Rough figures, taken from calculations and perturbed at random.

Property: migration barrier along [0 0 1]; system: S migration by the vacancy mechanism in SiO2 (P3221, α-quartz, on O's site, paired with a vacancy of O, charge 0) (remark: At the highest saddle the closed shell isn't the lowest electronic state); approximate HSE06 hybrid DFT value: 5.4 eV.
We report the approximate HSE06 hybrid DFT migration energy in the (0 0 1) plane for Au migration by the interstitial mechanism in BeO (P63mc, wurtzite, charge -1) (remark: In r2SCAN a form with the displaced host atom further from the guest, or the host further rearranged, lies up to 0.3 eV below the lowest compact form) as 1.29 eV.
Checked the approximate HSE06 hybrid DFT migration barrier for 3D diffusion for vacancy-mediated fluorine diffusion on the oxygen sublattice in zirconium(IV) silicate (#141, zircon-type, q=+1) (remark: At the highest saddle the closed shell isn't the lowest electronic state) and got 4.36 eV.
Modelling tungsten hopping between interstitial positions in gallium monoarsenide (#216, zinc-blende, q=0) (remark: At the highest saddle the closed shell isn't the lowest electronic state; If the spin changes on the way, to 2 unpaired electrons, the barrier in r2SCAN in the smaller cell could be as low as 1.54 eV) with approximate r2SCAN meta-GGA, one finds that the migration barrier for 3D diffusion is about 2.06 eV.
The entry for bromine hopping between interstitial positions in boron monoarsenide (#216, zinc-blende, q=+1) records the approximate r2SCAN meta-GGA migration barrier for 3D diffusion as about 1.20 eV.
With the approximate HSE06 hybrid DFT functional, the migration energy in the (0 0 1) plane for germanium hopping between interstitial positions in aluminium oxide (#167, corundum, q=0) works out to about 1.6 eV.
Density functional theory with approximate HSE06 hybrid DFT puts the migration energy in the (0 0 1) plane for cobalt hopping between interstitial positions in aluminium oxide (#167, corundum, q=+1, unpaired electrons: 2) at about 2.90 eV.
Property: migration barrier for 3D diffusion; system: germanium hopping between interstitial positions in beryllium monoxide (#186, wurtzite, q=+4) (remark: In r2SCAN another form that isn't compact lies up to 0.2 eV below the one that the barrier counts from); approximate r2SCAN meta-GGA value: 2.89 eV.
For the migration barrier for 3D diffusion for C migration by the interstitial mechanism in InP (F-43m, zinc-blende, charge 0, unpaired electrons: 2) (remark: If the spin changes on the way, to 0 unpaired electrons, the barrier in r2SCAN could be as low as 1.05 eV; If the spin changes on the way, to 0 unpaired electrons, the barrier in HSE06 could be as low as 1.12 eV), the approximate r2SCAN meta-GGA value is 1.7 eV.
Next is vacancy-mediated fluorine diffusion on the oxygen sublattice in germanium oxide (#136, rutile, q=+1), where approximate HSE06 hybrid DFT puts the migration barrier for 3D diffusion at 3.62 eV.
For tin hopping between interstitial positions in disilicon dinitride oxide (#36, orthorhombic, q=+2), the migration barrier along [0 0 1] expected from approximate HSE06 hybrid DFT is 1.32 eV.
Next is silicon hopping between interstitial positions in gallium mononitride (#186, wurtzite, q=+4) (remark: In r2SCAN another form that isn't compact lies up to 0.1 eV below the one that the barrier counts from), where approximate HSE06 hybrid DFT puts the migration energy in the (0 0 1) plane at 2.0 eV.
The value we adopt for the approximate r2SCAN meta-GGA migration barrier for 3D diffusion of F migration by the interstitial mechanism in C (Fd-3m, diamond-cubic, charge -1) (remark: r2SCAN's barrier changed by -0.70 eV from the smaller supercell to the larger, so it may not be converged in the cell's size; At the highest saddle the closed shell isn't the lowest electronic state) is 1.18 eV.
